Estimates, from a fitted model

# ML-estimated volume per atom [Å³/atom]; ML-estimated formation enthalpy [eV per atom]
CsU2Cl3O12 | 18.14, -1.57
Cs2NpSbIrBr7 | 35.5, -1.43
ThSiS4 | 23.5, -1.56
UGa13 | 18.46, -0.17
MnUS3 (Pnma, no. 62) | 20.1, -1.51
Li6Ac2La4CuO13 | 12.61, -2.95
U2Ta5Pb | 20.3, -0.10
ThH10S7N2 | 14.58, -0.49